Surrogate-model predictions

## F-43m GaP(100) on C2/m Lu2Si2O7(110)
ML-r2SCAN+rVV10 results
work of separation (WoS): 1.01 J/m²

## C2/m CuAl(10-1) on Pmmn TaNi3(001)
ML-r2SCAN+rVV10 results
work of separation (WoS): 4.07 J/m²